Machine-learning estimates, not calculations

* orthorhombic Ba2In2O5(100) on a monoclinic Li3TaO4(001) substrate: surrogate r2SCAN+rVV10 ideal work of separation 1.77 J/m^2
* hexagonal NiSb(10-11) on a trigonal SrMg2As2(0001) substrate: surrogate r2SCAN+rVV10 (remark: this method failed a lab check: work of separation) ideal work of separation 1.37 J/m^2
* rhombohedral TlErS2(0001) on a rhombohedral InSe(0001) substrate: surrogate r2SCAN+rVV10 ideal work of separation 0.19 J/m^2
* F-43m CuI(110) on P21/m PbTi3O7(100): surrogate r2SCAN+rVV10 ideal work of separation 0.33 J/m^2
* R-3m RbErO2(0001) on Fm-3m SnF3(111): surrogate r2SCAN+rVV10 ideal work of separation 0.82 J/m^2
* P63/mcm Zr5Al3C(10-10) on Fm-3m Ni(110): surrogate r2SCAN+rVV10 ideal work of separation 4.23 J/m^2
* cubic YB6(110) on a monoclinic HfS3(001) substrate: surrogate r2SCAN+rVV10 (remark: this method failed a lab check: work of separation) ideal work of separation 1.1 J/m^2
* fcc Cu(111) on a rhombohedral NaLuS2(10-14) substrate: surrogate r2SCAN+rVV10 (remark: this method failed a lab check: work of separation) ideal work of separation 1 J/m^2
* Fm-3m PbTe(100) on P42/mmc PtS(100): surrogate r2SCAN+rVV10 ideal work of separation 1.27 J/m^2
* B2 NdHg(110) on a tetragonal AgAlS2(110) substrate: surrogate r2SCAN+rVV10 (remark: this method failed a lab check: work of separation) ideal work of separation 1.43 J/m^2
* cubic HfW2(100) on an orthorhombic TiSi(110) substrate: surrogate r2SCAN+rVV10 ideal work of separation 4.33 J/m^2
* orthorhombic LaRh(010) on an orthorhombic LaScO3(001) substrate: surrogate r2SCAN+rVV10 (remark: this method failed a lab check: work of separation) ideal work of separation 1.08 J/m^2
* P213 PtAl(100) on P-421c Pd4Se(100): surrogate r2SCAN+rVV10 ideal work of separation 3.33 J/m^2
* cubic NiMnSb(110) on a cubic MgTe2(110) substrate: surrogate r2SCAN+rVV10 (remark: this method failed a lab check: work of separation) ideal work of separation 1.55 J/m^2
* cubic Cu3Au(110) on a tetragonal Si3Ge(110) [diamond structure (100)] substrate: surrogate r2SCAN+rVV10 (remark: this method failed a lab check: work of separation) ideal work of separation 2.69 J/m^2
* P63/mcm Hf5Si3(0001) on P-3m1 PtTe2(0001): surrogate r2SCAN+rVV10 ideal work of separation 2.19 J/m^2
* tetragonal CuAl2(110) on a L-Mg2NF(100) substrate: surrogate r2SCAN+rVV10 (remark: this method failed a lab check: work of separation) ideal work of separation 1.31 J/m^2
* cubic LaPt2(111) on a Cu3Au-type VIr3(111) substrate: surrogate r2SCAN+rVV10 ideal work of separation 3.79 J/m^2
* Zr(0001) on a Nb2O5(100) substrate: surrogate r2SCAN+rVV10 (remark: this method failed a lab check: a work of adhesion's change between two substrates) ideal work of separation 4.26 J/m^2
* body-centered cubic Na(100) on a trigonal La2O2Se(0001) substrate: surrogate r2SCAN+rVV10 (remark: this method failed a lab check: work of separation) ideal work of separation 0.34 J/m^2
* cubic YZn(110) on a hexagonal Mg(10-10) substrate: surrogate r2SCAN+rVV10 ideal work of separation 1.88 J/m^2
* cubic Nb3Sn(110) on an orthorhombic AlGaN2(100) [wurtzite (11-20)] substrate: surrogate r2SCAN+rVV10 (remark: this method failed a lab check: work of separation) ideal work of separation 3.28 J/m^2
* Cu3Au-type NbIr3(110) on an orthorhombic perovskite SrNbO3(010) substrate: surrogate r2SCAN+rVV10 ideal work of separation 3.24 J/m^2
* orthorhombic FeB(001) on a hexagonal Mg(10-10) substrate: surrogate r2SCAN+rVV10 ideal work of separation 2.18 J/m^2